SrIrInSn (space group Cmc21) | ML-r2SCAN | elastic tensor component C12: 44 GPa
cubic Hf9Sc3Sb13P (space group #200) | ML-r2SCAN | elastic tensor component C12: 51 GPa